Values estimated by a neural network for real and hypothetical materials:

| Formula | Method | Remark | Density [g/cm³] |
|---|---|---|---|
| amorphous gallium-phosphorus-tellurium (15 at.% Ga, 13 at.% P and 72 at.% Te) | ML-r2SCAN+rVV10 | a learned potential made the glass | 5.30 |
| amorphous Ge24Te54S22 | ML-r2SCAN+rVV10 | a learned potential made the glass | 4.73 |